{"compound": "La₂TaO₄Cl₃", "space_group": "Pmmn", "system": "(101) face, from the bulk band edges", "method": "ML-r2SCAN", "valence band maximum below the vacuum level [eV]": 7.39}
{"compound": "Zn₂NiO₃", "space_group": "C2/m", "system": "(100) face, from the bulk band edges", "method": "ML-HSE06", "valence band maximum below the vacuum level [eV]": 5.97}
{"compound": "CsMgP", "space_group": "P4/nmm", "system": "(001) face, from the bulk band edges", "method": "ML-HSE06", "valence band maximum below the vacuum level [eV]": 1.81}
{"compound": "NaSr4Si4N8F", "space_group": "P4nc", "system": "(001) surface, from the bulk band edges", "method": "ML-r2SCAN", "valence band maximum below the vacuum level [eV]": 2.17}
{"compound": "In₂Te₃", "space_group": "Cc", "system": "(010) face, from the bulk band edges", "method": "ML-r2SCAN+rVV10", "valence band maximum below the vacuum level [eV]": 5.11}
{"compound": "C₇H₄OCl₂", "space_group": "P2₁", "system": "(20-3) face, from the bulk band edges", "method": "ML-r2SCAN", "valence band maximum below the vacuum level [eV]": 5.98}
{"compound": "KCeO2", "space_group": "R-3m", "system": "(0001) surface, from the bulk band edges", "method": "ML-HSE06", "valence band maximum below the vacuum level [eV]": 2.37}
{"compound": "La(SeO₃)F", "space_group": "P2₁/m", "system": "(100) face, from the bulk band edges", "method": "ML-r2SCAN", "valence band maximum below the vacuum level [eV]": 7.10}